Co3Au/amorphous HfSiO4, with 4.5 O/nm² at the interface / ML-r²SCAN (remark: a learned potential made the glass; this method failed a lab check) / gate electrode EWF: 5.42 eV
largely disordered AuTl on amorphous Al2O3 with 7 O/nm² between them / ML-r²SCAN (remark: a learned potential made the glass; this method failed a lab check) / gate electrode EWF: 5.63 eV
largely disordered IrSc/amorphous HfO2, with 4.5 O/nm² at the interface / ML-r²SCAN (remark: a learned potential made the glass; this method failed a lab check) / gate electrode EWF: 3.86 eV
crystalline Nb3HfC4 on amorphous Al2O3 with 2 O/nm² between them / ML-r²SCAN (remark: a learned potential made the glass; this method failed a lab check) / gate electrode EWF: 5.01 eV
crystalline V3Ru/amorphous Al2O3 / ML-r²SCAN (remark: a learned potential made the glass; this method failed a lab check) / gate electrode EWF: 4.13 eV
Ti3Nb/amorphous Al2O3 / ML-r²SCAN (remark: a learned potential made the glass; this method failed a lab check) / gate electrode EWF: 3.75 eV
crystalline CrMo/amorphous Al2O3, with 4.5 O/nm² at the interface / ML-r²SCAN (remark: a learned potential made the glass; this method failed a lab check) / gate electrode EWF: 4.37 eV
HfOs/amorphous HfO2 / ML-r²SCAN (remark: a learned potential made the glass; this method failed a lab check) / gate electrode EWF: 3.68 eV
RuPb/amorphous ZrO2 / ML-r²SCAN (remark: a learned potential made the glass; this method failed a lab check) / gate electrode EWF: 4.21 eV
OsPt on amorphous SiO2 / ML-r²SCAN (remark: a learned potential made the glass; this method failed a lab check) / gate electrode EWF: 4.92 eV
LuNi/amorphous SiO2 / ML-r²SCAN (remark: a learned potential made the glass; this method failed a lab check) / gate electrode EWF: 3.34 eV
SnTa on amorphous ZrO2 / ML-r²SCAN (remark: a learned potential made the glass; this method failed a lab check) / gate electrode EWF: 4.33 eV